Values estimated by a neural network for known or invented materials (not simulated directly)

## Ag3NiNbO5 (P-1), temp. 300 K
ML-r²SCAN+U results
lattice thermal conductivity in 100 nm grains: 2.5 W/(m K)

## Bi3Fe2CuTe3 (P-62m)
ML-DFT-r2SCAN results
lead of parallel spins over the best other order: -72 meV per magnetic atom

## Pd2HfIn (P4/mmm)
ML-DFT-r2SCAN results
density: 12 g/cm³

## Ca9Sn4Sb8Au12 (Cc)
ML-DFT-r2SCAN results
elastic constant (C11): 103 GPa